| crystal | symmetry | case | theory | remark | result |
|---|---|---|---|---|---|
| NaSc7ZrSi9 | Cmcm | - | ML-DFT (r2SCAN) | - | bulk elastic modulus 91 GPa |
| CsCuO(100)/RbH(100) junction | - | - | ML-r2SCAN+rVV10 with HSE06 band edges | - | valence-band offset (CsCuO minus RbH) 1.01 eV |
| RuO2(110) deposited on Ca5P3O12F(11-20) | - | - | ML-r2SCAN+rVV10 | this method failed a lab check | interfacial work of separation 0.90 J m-2 |
| Sc6Ta2Ti2GaAg4C5 | Pmmn | neutral vacant C site (VC), C-rich conditions | ML-DFT (r2SCAN) | - | defect formation enthalpy ΔH_f 2.72 eV |
| Cd2C3 | C2/m | (001) facet, from the bulk band edges | ML-DFT (r2SCAN) | - | VBM depth below vacuum 4.29 eV |
| 1L-MoTe2/AuIn2(111) interface | - | - | ML-r2SCAN+rVV10 | - | W_ad (unrelaxed) 0.46 J m-2 |
| Hf3N4 | Pnma | (100) surface, from the bulk band edges | ML-DFT (r2SCAN) | - | VBM depth below vacuum 5.32 eV |
| In5AsP4 | R3m | - | ML-r2SCAN+rVV10 | - | CBM effective mass 0.070 m0 |
| Al9Ir8Pt3 | R-3m | - | ML-DFT (r2SCAN) | - | predicted bandgap energy 0.00 eV |
| Y9Co5Pd15Pb4 | R-3m | - | ML-DFT (r2SCAN) | - | resistivity ρ at 300 K 81 μΩ·cm |
| (SrO)0.48(CaO)0.26(GeO2)0.26 glass | - | - | ML-DFT (r2SCAN) | a learned potential made the glass | DC dielectric constant 12.2 |
| ZrGeMgAl | P4mm | - | ML-DFT (r2SCAN) | - | predicted bandgap energy 0.00 eV |
| Si0.77Ca0.23O0.76N0.674 glass | - | - | ML-r2SCAN+rVV10 | a learned potential made the glass | mass per unit volume 2.81 g cm⁻³ |
| ThRu2Be2 | Fddd | (013) facet | ML-DFT (r2SCAN) | - | *H2O adsorption energy ΔE from r2SCAN -0.94 eV |
| rubidium hexafluorotitanate | Immm | - | ML-DFT (r2SCAN) | - | ion-clamped dielectric constant (r²SCAN) 2.10 |
| manganese ditelluride | P-6m2 | - | ML-r2SCAN+rVV10 | - | predicted bandgap energy 0.00 eV |